Wherever a method is named below, the value is a machine-learned estimate of what it would give, not a calculation or measurement. Some random noise has been added.

Turning to the defect in germanium (Ge) made by adding interstitial Cl to a vacancy with three Zn on neighbouring lattice sites, the ML-estimated HSE06 hybrid DFT trap binding energy (last interstitial only, all species neutral, positive if trapped) amounts to 4.4 eV.
If you need the dopant segregation energy (positive if the dopant prefers the semiconductor interior to every interface site) for Bi substituting for Si in the interfacial region of VNi2Ga (relaxed from COD 1522462)/SiGe(110) (remark: an idealized interface), ML-estimated r2SCAN meta-GGA gives -0.51 eV.
What does ML-estimated HSE06 hybrid DFT give for the cluster binding energy (isolated neutral vacancy and dopants minus the neutral cluster) of the vacancy-dopant cluster PBi3V in diamond cubic silicon (Fd-3m)? about 7.33 eV.
Method: ML-estimated HSE06 hybrid DFT; property: complex binding energy (sum of the two neutral formation energies minus that of the neutral pair); structure: the first-neighbour pair formed by the N_Se substitutional defect and the Au adatom in monolayer WSe2; value: 1.5 eV.
System: Pd on In's site next to interstitial O in bixbyite In2O3 (Ia-3); functional: ML-estimated HSE06 hybrid DFT; association energy for neutral defects (> 0 is attractive): -0.1 eV.
[ML-estimated HSE06 hybrid DFT] The total vacancy-dopant binding energy for the Sn2V complex in diamond cubic Si (Fd-3m) (remark: all defects neutral) is 1.8 eV.
With the ML-estimated r2SCAN meta-GGA functional, the segregation energy (final minus initial energy as the dopant leaves the semiconductor interior for the best interface site) for an interface between Ir and Si(111) containing C at a site normally held by Si (remark: an idealized interface) works out to about -0.67 eV.
